Q: What does ML-DFT-r2SCAN give for glassy (SrO)0.62(GeO2)0.38 (remark: a learned potential made the glass)?
A: The ε_s is 12.

Task: estimate the ML-DFT-r2SCAN result for glassy (SiO2)0.802(P2O5)0.07(ZrO2)0.128 (remark: a learned potential made the glass).
Answer: ε_s 4.8

Task: estimate the ML-DFT-r2SCAN result for glassy Si0.65Al0.35O0.89N0.62 (remark: a learned potential made the glass).
Answer: ε_s 7.3

Task: estimate the ML-DFT-r2SCAN result for glassy (ZnO)0.55(GeO2)0.45 (remark: a learned potential made the glass).
Answer: ε_s 11

Q: What does ML-DFT-r2SCAN give for glassy Al0.5Si0.5O1.27N0.32 (remark: a learned potential made the glass)?
A: The ε_s is 7.0.

Q: What does ML-DFT-r2SCAN give for amorphous Si41Zr31Ta28 oxide (remark: a learned potential made the glass)?
A: The ε_s is 11.

Task: estimate the ML-DFT-r2SCAN result for amorphous Ge35As16Se49 (remark: a learned potential made the glass).
Answer: ε_s 14

Q: What does ML-DFT-r2SCAN give for glassy Ge39As9Te19Se33 (at.%) (remark: a learned potential made the glass)?
A: The ε_s is 18.